ML-r²SCAN shifted to the HSE06 gap gives CaNaAsO4 (space group #6) an efficiency of an ideal solar cell 0.5 μm thick by direct absorption of 0.1 %.

ML-r²SCAN shifted to the HSE06 gap gives Sr5Eu8Zn4O21 (strontium europium zinc oxide) (space group #87) an efficiency of an ideal solar cell 0.5 μm thick by direct absorption of 5.5 %.